A machine-learned model estimated all of the following values to approximate the stated functional; they are not calculations or measurements. Some random noise has been added.

In surrogate r2SCAN, the bulk-to-interface transfer energy (dopant energy at the best interface site minus that in the semiconductor) associated with Mg at a site normally held by Si placed at the amorphous Sc2O3-on-Si3Ge(001) interface (remark: an idealized interface; a learned potential made the glass) is -1.54 eV.
With surrogate r2SCAN+rVV10, the work of adhesion (energy per area to part the interface into relaxed surfaces, leaving the impurity where the energy is lower) for the interface between In(101) and Hf-ended SrHfO3(101) (orthorhombic perovskite structure) containing 6.0 B atoms per square nanometre (remark: this method failed a lab check: a work of adhesion's change between two substrates) is 0.9 J/m².
The surrogate r2SCAN interfacial work of separation for the Ga(010)/TiSi(001) (FeB structure) stack with O at a dose of 2.5e14 cm^-2 between the layers (remark: not checked against measurements) is about 1.4 J/m².
The impurity-modified work of separation for the Pb(001)/anti-rutile-type Ti2N(111) junction incorporating 1.2e15 S atoms per square centimetre (remark: this method has passed no lab check, and failed one on pairs that react), according to surrogate r2SCAN+rVV10, is about 0.76 J/m².
